Surrogate-model predictions

ML-r2SCAN+rVV10 run on orthorhombic OsP2 (010) with an α-BiNbO4 (010) overlayer finished: work of separation = 0.87 J/m²
ML-r2SCAN+rVV10 run on Pm-3m TiRu(100) on P-4m2 Ga2AsP(100) [zincblende (110)] (remark: this method failed a lab check: work of separation) finished: work of separation = 3.37 J/m²
ML-r2SCAN+rVV10 run on pyrochlore Bi2Ru2O7 (110) with a pyrite-type PdAs2 (110) overlayer finished: work of separation = 1.28 J/m²
ML-r2SCAN+rVV10 run on trigonal BaZnO2 (10-10) with a trigonal Ag2F (10-10) overlayer (remark: this method failed a lab check: work of separation) finished: work of separation = 1.54 J/m²
ML-r2SCAN+rVV10 run on hexagonal TaB2 (10-12) with a trigonal IrGe4 (0001) overlayer finished: work of separation = 3.21 J/m²
ML-r2SCAN+rVV10 run on Pm-3m MgPd(100) on P-62m Pt2Ge(10-10) finished: work of separation = 3.25 J/m²
ML-r2SCAN+rVV10 run on C15 YPt2 (110) with a bcc Mo (110) overlayer finished: work of separation = 4.09 J/m²
ML-r2SCAN+rVV10 run on C2/m CuAl(10-1) on P3121 AlPO4(0001) (remark: this method failed a lab check: work of separation) finished: work of separation = 1.69 J/m²